Estimates, from a fitted model

Columns: ML-estimated hardness [GPa]; ML-estimated highest phonon frequency [cm⁻¹]
Nb3Bi3Ir6S8 6.2, 439
NdGa4Ge2Au 3.2, 238
Be3Al2Si6S18 4.1, 703
V6Ge5 6.7, 357
titanium dicarbide 25, 993
Y5Sc2Ga3Fe2O18 10, 726
P6/mmm Zr0.61Ta0.39B2 21, 828
Ti11Pt 4.3, 297
PrZrB4 17, 785
HfTiNbVC5I 15, 885
Ti0.09W0.91C 29, 734
B6Ga 25, 1125
Ce3Nb18Sn5 5.4, 253
CeVZn2Br2O5 3.9, 883
Pt0.2Ag0.8 2.0, 177
P63/mmc Ag0.1Ru0.9 3.9, 266